Estimates, from a fitted model

Columns: ML-estimated highest zone-center phonon frequency [wavenumbers]; ML-estimated Young's modulus [GPa]; ML-estimated bulk modulus B [GPa]; ML-estimated formation enthalpy [eV atom⁻¹]; ML-estimated thermal conductivity [W/(m K)]
trigonal K$_3$MnO$_5$ (P3$_1$, no. 144), 860, 34, 30.3, -1.7, 1.59
Ba6EuF24Ni5, 520, 73, 60, -3.4, 1.85
BeZn3Sn4As8, 480, 90, 65, -0.24, 3.09
RbHI2F12, 1100, 19, 12.9, -1.7, 0.58
Mg$_{12}$Nb$_2$VN$_{13}$, 820, 190, 127, -1.1, 4.27
AgCdAs, 170, 65, 71, -0.08, 1.19
TaCu2.7Ag0.3S4, 420, 56, 42.1, -0.70, 2.76
K$_2$RhC$_2$, 1900, 42, 35.6, 0.01, 3.37
Ca$_{1.3}$Tb$_{0.7}$CoO$_4$, 690, 170, 143, -2.7, 2.91
NaSrBe$_2$B$_2$O$_6$F, 1500, 110, 81, -3.0, 2.20
Si0.5Ge0.5O2, 1100, 80, 45.4, -2.6, 8.1
IrH$_2$O$_3$, 2200, 120, 114, -0.9, 6.3
K2Se2O7 (Ama2), 940, 28, 21.4, -1.3, 1.50
K$_2$TbAgBr$_6$, 200, 21, 19.2, -1.8, 0.398
Ag$_2$Te$_{0.96}$S$_{0.04}$, 190, 37, 59, -0.12, 0.280
Y0.4HfN0.6Cl0.7, 550, 130, 89, -1.9, 12.7